# Neural-network predictions for possibly hypothetical materials (not first-principles results)

| Crystal | Space group | System | Theory | Remark | Result |
|---|---|---|---|---|---|
| Pt₃Sn(111)–single-layer Bi₂Te₃ interface | - | - | ML-r²SCAN+rVV10 with HSE06 band edges | this method failed a lab check | E_c − E_F at the interface -0.5 eV |
| hexagonal V₄Hf₉S | #194 | vacancy-mediated S self-diffusion, path: the easiest | ML-r²SCAN on a learned potential's paths | - | E_m 3.3 eV |
| Sb₅₆Se₁₅Te₂₉ glass | - | - | ML-r²SCAN+rVV10 | a learned potential made the glass | modulus of elasticity 24 GPa |
| interface of GaSbP (P content 25%) with Si₀.₀₆₂₅Ge₀.₈₇₅Sn₀.₀₆₂₅ (substrate: AlP(110)) | - | - | ML-HSE06 + spin-orbit coupling | this method failed a lab check | VBO (first layer relative to the second layer) 0.1 eV |
| tetragonal aluminum vanadate(001) surface | #88 | from the bulk band edges | ML-DFT-r2SCAN | - | ionization potential 8.1 eV |
| monolayer Bi2Te3 on TiN(110) | - | - | ML-r²SCAN+rVV10 | - | work of adhesion W_adh for rigid separation 1.4 J m-2 |
| orthorhombic AlCd₂CuTe₄ | #31 | - | ML-r²SCAN and r²SCAN+rVV10 | - | electronic contribution to the dielectric constant 8.0 |
| monoclinic GaNa₅S₄ | #11 | - | ML-DFT-r2SCAN | - | effective mass of a hole (m*_h) 1.8 m0 |